Nd₅TeSe₄ (C2/m) | ML-r²SCAN+rVV10 | elastic shear modulus 34 GPa